Machine-learning estimates:

crystal & space group & case & theory & remark & result \\
\hline
As2Ba2Ni & Cmcm, #63 & - & ML-DFT-r2SCAN & - & elastic shear modulus 21.5 GPa \\
amorphous Sn28Ga28Zn24Al20 oxide & - & - & ML-DFT-r2SCAN & a learned potential made the glass & static dielectric constant ε_0 12.4 \\
B2WZr & Pm, #6 & - & ML-DFT-r2SCAN & - & room-temperature resistivity 18.9 μΩ cm \\
GeVO4 & Aem2 & - & ML-HSE06, on the structure from r2SCAN & - & electronic part of the relative permittivity (ε_el) 5.08 \\
Fe3NPt & R-3m, #166 & neutral Pt vacancy, at the Pt-rich extreme & ML-DFT-r2SCAN & - & E_f 1.77 eV \\
melt-quenched amorphous Hf0.64Al0.22Zr0.1Si0.04Ox & - & - & ML-DFT-r2SCAN & a learned potential made the glass & static dielectric constant ε_0 16.8 \\
tellurium dioxide (101) [P41212]/germanium telluride (110) [Fm-3m], fit 2 & - & - & ML-r2SCAN+rVV10 with HSE06 band edges & - & VBO (TeO2 relative to GeTe) -3.04 eV \\
P4Se3Y3(101) & I41/amd, #141 & - & ML-r2SCAN+rVV10 & - & surface formation energy 0.79 J/m² \\
SrY3P2S2 & P-3m1 & (0001) surface & ML-DFT-PBEsol & - & work function Φ 2.62 eV \\
ordered Ca0.5Sr0.5Pd2Si2(112) & P4/mmm, #123 & - & ML-DFT-r2SCAN & - & work function Φ 3.81 eV \\
MnO8SbTi2 & Cmmm, #65 & - & ML-r2SCAN+U & - & predicted energy band gap 1.23 eV \\
TiN(001) on YF3(010) (β-YF3 structure) & - & - & ML-r2SCAN+rVV10 & this method failed a lab check & work of separation W_sep 0.51 J/m² \\
Li8Nb2O9 & P-1, #2 & O vacancy & ML-DFT-HSE06 & further charges may be stable & acceptor ionization energy (0/1-) 4.72 eV \\
C dissolved in Ru at 550 K & - & - & ML-DFT-r2SCAN & - & free energy of grain boundary segregation -1.08 eV \\
junction between AlAsSb (Sb content 43.75%) and AlGaSb (Al content 87.5%) on In0.75Ga0.25As(001) & - & - & ML-HSE06+SOC & this method failed a lab check & CBO (Al0.875Ga0.125Sb relative to AlAs0.5625Sb0.4375) 0.20 eV \\
CuTeZr6 & P-1, #2 & - & ML-DFT-r2SCAN & - & formation energy -0.25 eV per atom \\
Pt2Si on Ge(001) & - & - & ML-r2SCAN with HSE06 band edges & this method failed a lab check & electron injection barrier 0.65 eV \\
Co3Rh/amorphous silica interface & - & - & ML-DFT-r2SCAN & a learned potential made the glass; this method failed a lab check & effective metal work function 4.36 eV \\
O6Sn3W(10-10) & P63, #173 & - & ML-DFT-r2SCAN & - & IP 5.72 eV \\
lanthanum oxyfluoride (101) [P4/nmm]/cadmium sulfide (0001)A [P63mc], fit 2 & - & - & ML-r2SCAN+rVV10 with HSE06 band edges & - & VBO (LaOF relative to CdS) -1.33 eV \\
melt-quenched amorphous Al0.72Zr0.18Si0.1Ox & - & - & ML-r2SCAN+rVV10 & a learned potential made the glass & elastic modulus (E) 143 GPa \\
eulytite (Bi4O12Si3) & - & interstitial H atom & an ML model of the study of a defect (r2SCAN, against HSE06's band edges) & further charges may be stable & defect formation enthalpy at mid-gap E_F under the growth conditions most favourable to the defect 1.06 eV \\
GaV on amorphous HfO2 & - & - & ML-DFT-r2SCAN & a learned potential made the glass & unrelaxed W_ad 1.03 J/m² \\
AgAl3P2Te2 & P-4m2, #115 & Ag vacancy hopping, ion charge: 1, path: the easiest & ML-r2SCAN+rVV10 on a learned potential's paths & - & E_mig 0.37 eV \\
Ca5InPd6(123) & Immm, #71 & - & ML-DFT-r2SCAN & - & surface formation energy 0.76 J/m² \\
ScCu on ZnS(110) & - & - & ML-r2SCAN with HSE06 band edges & this method failed a lab check & electron injection barrier 0.91 eV \\
Sc2PdGe2 & C2/m & - & ML-DFT-r2SCAN & - & elastic shear modulus 55 GPa \\
Na3Pr4Y2Os3O18 & F-43m & - & ML-DFT-HSE06 & - & electronic part of the relative permittivity (ε_el) 4.69 \\
amorphous Ta62Hf38 oxynitride with 14% N & - & - & ML-r2SCAN+rVV10 & a learned potential made the glass & energy of formation ΔE_f -3.02 eV per atom \\
Al0.8125Ga0.1875As/InP on GaAs(110) & - & - & ML-HSE06+SOC & this method failed a lab check & VBO (Al0.8125Ga0.1875As relative to InP) -0.21 eV \\
amorphous Zr15As11Se74 & - & - & ML-r2SCAN+rVV10 & a learned potential made the glass & mass density 4.56 g cm⁻³ \\
sodium(110) deposited on boron oxide (01−11) (trigonal boria structure) & - & - & ML-r2SCAN+rVV10 & this method failed a lab check & work of separation W_sep 0.27 J/m² \\